Estimated by a model fitted to DFT

estimated HSE06 predicts that Be substituting for Si adjacent to B substituting for C (Be_Si–B_C) in β-SiC (remark: shallow levels aren't counted) has a (-1/-2) charge transition level above the VBM of 2.04 eV.

ML-estimated HSE06 predicts that Si substituting for O adjacent to La substituting for Sc (Si_O–La_Sc) in cubic Sc2O3 (remark: shallow levels aren't counted) has a (-1/-2) charge transition level above the VBM of 3.91 eV.

ML-predicted HSE06 predicts that a F interstitial defect adjacent to Ta substituting for Mo (F_i–Ta_Mo) in 2H-MoS2 (remark: shallow levels aren't counted) has a (-1/-2) charge transition level above the VBM of 0.36 eV.

estimated HSE06 gives Zn substituting for Al adjacent to Lu substituting for Al (Zn_Al–Lu_Al) in sapphire (Al2O3) (remark: shallow levels aren't counted) a (+2/+1) charge transition level above the VBM of 0.09 eV.

ML-estimated HSE06 gives F substituting for O adjacent to Ag substituting for Ge (F_O–Ag_Ge) in alpha-quartz GeO2 (space group P3121, No. 152) (remark: shallow levels aren't counted) a (0/-1) charge transition level above the VBM of 2.28 eV.

ML-HSE06 predicts that P substituting for Sb adjacent to C substituting for Ga (P_Sb–C_Ga) in GaSb (remark: shallow levels aren't counted) has a (0/-1) charge transition level above the VBM of 0.48 eV.

ML-HSE06 predicts that a Fe interstitial defect adjacent to Si substituting for Zn (Fe_i–Si_Zn) in ZnO (remark: shallow levels aren't counted) has a (+3/+2) charge transition level above the VBM of 1.55 eV.

estimated HSE06 predicts that a Cu interstitial defect adjacent to Ta substituting for Hf (Cu_i–Ta_Hf) in m-HfO2 (remark: shallow levels aren't counted) has a (0/-1) charge transition level above the VBM of 4.84 eV.